Estimated by a model fitted to DFT

Formula & Symmetry & Case & Functional & Remark & Result \\
\hline
alpha-Al2O3 & R-3c & Fe on Al's site next to interstitial Cu & ML-HSE06 & - & binding energy of the complex for (Fe_Al-Cu_i)′ from Fe_Al′′ + Cu_i• (positive if bound) 2 eV \\
AlAs & - & Cd dopant on an Al site neighboring a Be dopant on an Al site & ML-HSE06 & - & binding energy of the complex for (Be_Al-Cd_Al)′′ from Be_Al′ + Cd_Al′ (positive if bound) -0.31 eV \\
diamond-cubic C & - & Ti–vacancy pair moving on the C sublattice, +2 charge state & estimated HSE06 & - & migration barrier 9.04 eV \\
AlN & - & diffusion of interstitial Mo, +3 charge state & estimated r2SCAN & - & migration barrier 2.1 eV \\
GaN & - & Be interstitial neighboring a Se dopant on a N site & ML-predicted HSE06 & - & binding energy of the complex for Fermi level in the middle of the gap (positive if bound) -1.03 eV \\
CdTe & - & Mg dopant on a Cd site neighboring an I dopant on a Te site & ML-estimated HSE06 & - & binding energy of the complex for neutral defects (positive if bound) 0.15 eV \\
m-ZrO2 & - & Sc dopant on a Zr site neighboring a Ni dopant on a Zr site & ML-predicted HSE06 & - & binding energy of the complex for (Ni_Zr-Sc_Zr)′′′ from Ni_Zr′′ + Sc_Zr′ (positive if bound) -0.25 eV \\
Ge & - & Te–vacancy pair moving on the Ge sublattice, +2 charge state & ML-r2SCAN & - & migration barrier 1.39 eV \\
hexagonal La2O3 & P-3m1 & Ba on La's site next to C on La's site & ML-HSE06 & - & binding energy of the complex for (Ba_La-C_La)• from Ba_La′ + C_La•• (positive if bound) 0.91 eV \\
4H-SiC & - & H interstitial neighboring a Sc dopant on a Si site & ML-HSE06 & - & binding energy of the complex for (Sc_Si-H_i)′′ from Sc_Si′ + H_i′ (positive if bound) -0.02 eV \\
Cu2O & Pn-3m & Cr migration by the interstitial mechanism, cuprite, charge +1 & ML-estimated HSE06 & - & migration barrier 0.49 eV \\
YF3 & Pnma & I migration by the interstitial mechanism, orthorhombic, charge -1 & ML-estimated r2SCAN & - & migration barrier 0.96 eV \\
Ga2O3 & C2/m & Pd migration by the interstitial mechanism, β-phase, charge +1 & surrogate HSE06 & - & migration barrier 0.34 eV \\
GaAs & - & O dopant on an As site neighboring a Mn dopant on a Ga site & ML-predicted HSE06 & - & binding energy of the complex for (Mn_Ga-O_As)× from Mn_Ga′ + O_As• (positive if bound) 0.94 eV \\
cubic Sc2O3 & Ia-3 & Ba on Sc's site next to interstitial H & ML-HSE06 & - & binding energy of the complex for (Ba_Sc-H_i)′′ from Ba_Sc′ + H_i′ (positive if bound) 0.01 eV \\
HfZrO4 & No. 7 & Si dopant on a Zr site neighboring a Ba dopant on a Hf site, chemically ordered alloy & ML-estimated HSE06 & shallow levels aren't counted & (0/2−) transition level below the conduction band 3.75 eV \\
h-BN & P63/mmc & Ga on B's site next to Si on B's site & estimated HSE06 & shallow levels aren't counted & (0/−) acceptor level above the valence band 3.62 eV \\
2H-WSe2 & - & vanadium interstitial neighboring a Re dopant on a W site & surrogate HSE06 & shallow levels aren't counted & (3+/2+) triple donor level above the valence band 0.17 eV \\
2H-WS2 & - & Mg dopant on a W site neighboring a Ga dopant on a W site & estimated HSE06 & - & binding energy of the complex for neutral defects (positive if bound) 0.86 eV \\
monoclinic HfO2 & P21/c & Lu on Hf's site next to interstitial vanadium (V, which isn't a vacancy) & ML-HSE06 & - & binding energy of the complex for (Lu_Hf-vanadium_i)′′ from Lu_Hf′ + vanadium_i′ (positive if bound) -0.01 eV \\
anatase TiO2 & - & Se dopant on an O site neighboring a Fe dopant on a Ti site & ML-predicted HSE06 & - & binding energy of the complex for (Fe_Ti-Se_O)•••••• from Fe_Ti× + Se_O•••••• (positive if bound) 0.66 eV \\
α-quartz SiO2 & P3221 & Be on Si's site next to Lu on Si's site & estimated HSE06 & - & binding energy of the complex for (Be_Si-Lu_Si)′ from Be_Si× + Lu_Si′ (positive if bound) 2.02 eV \\
ZnTe & F-43m & Al on Zn's site next to Hf on Zn's site & estimated HSE06 & - & binding energy of the complex for (Al_Zn-Hf_Zn)• from Al_Zn• + Hf_Zn× (positive if bound) 0.15 eV \\
beta-Si3N4 & - & O interstitial neighboring a La dopant on a Si site & ML-HSE06 & shallow levels aren't counted & (+/0) donor level above the valence band 0.67 eV \\
Si2N2O & Cmc21 & B on Si's site next to interstitial Cr & ML-estimated HSE06 & - & binding energy of the complex for (B_Si-Cr_i)• from B_Si′ + Cr_i•• (positive if bound) 2.88 eV \\
rutile SnO2 & No. 136 & Na dopant on a Sn site neighboring a Cd dopant on a Sn site & surrogate HSE06 & - & binding energy of the complex for (Cd_Sn-Na_Sn)′′′′′ from Cd_Sn′′ + Na_Sn′′′ (positive if bound) -2.18 eV \\
tetragonal SrTiO3 & No. 140 & Te dopant on an O site neighboring an Al dopant on a Ti site & surrogate HSE06 & - & binding energy of the complex for neutral defects (positive if bound) 1.44 eV \\
orthorhombic NiSi & - & O–vacancy pair moving on the Si sublattice & ML-r2SCAN & - & migration barrier 1.74 eV \\
HfSiO4 & I41/amd & Ba on Si's site next to F on O's site & surrogate HSE06 & - & binding energy of the complex for (Ba_Si-F_O)′ from Ba_Si′′ + F_O• (positive if bound) 2.26 eV \\
diamond cubic Si & Fd-3m & Ca on Si's site next to Sb on Si's site & estimated HSE06 & - & binding energy of the complex for (Ca_Si-Sb_Si)′ from Ca_Si′′ + Sb_Si• (positive if bound) 1.01 eV \\
ZnO & - & Cl interstitial neighboring the Cl interstitial & ML-estimated HSE06 & - & binding energy of the complex for neutral defects (positive if bound) -0.09 eV \\
InGaZnO4 & P2/m & Sc on Ga's site next to a vacancy of O, an ordered alloy & estimated HSE06 & - & binding energy of the complex for (Sc_Ga-V_O)× from Sc_Ga× + V_O× (positive if bound) -0.16 eV \\